Sn$_{2}$Ba$_{5}$As in I4/mcm | ML-r2SCAN meta-GGA | room-temperature resistivity 177 uOhm cm
NiW$_{3}$ in C2/m | ML-DFT (PBEsol) | room-temperature resistivity 19.5 uOhm cm
Mg$_{2}$Al$_{3}$Ge$_{4}$Rh$_{3}$ in P3m1 | ML-r2SCAN meta-GGA | room-temperature resistivity 28.8 uOhm cm
Hf$_{2}$As in P4/nmm | ML-DFT (PBEsol) | room-temperature resistivity 35.9 uOhm cm
Ga$_{3}$In$_{6}$Ba$_{3}$Ge$_{7}$ in I4/mcm | ML-r2SCAN meta-GGA | room-temperature resistivity 79 uOhm cm
CoTiGe in P4/nmm | ML-PBEsol with spin–orbit coupling | room-temperature resistivity 62 uOhm cm
NbRu$_{8}$ in I4/mmm | ML-DFT (PBEsol) | room-temperature resistivity 18.5 uOhm cm
Y$_{8}$CP$_{3}$Se$_{3}$ in Cmm2 | ML-DFT (PBEsol) | room-temperature resistivity 45.5 uOhm cm
Ga$_{5}$FeLu in Cmcm | ML-r2SCAN meta-GGA | room-temperature resistivity 37.9 uOhm cm
Ga$_{2}$Hg$_{3}$ in P4$_{2}$/mnm | ML-r2SCAN meta-GGA | room-temperature resistivity 34.6 uOhm cm
Zr4PN2 in Cmcm | ML-r2SCAN meta-GGA | room-temperature resistivity 73 uOhm cm
Ni$_{7}$CoSi$_{8}$ in P$\bar{1}$ | ML-r2SCAN meta-GGA | room-temperature resistivity 14.3 uOhm cm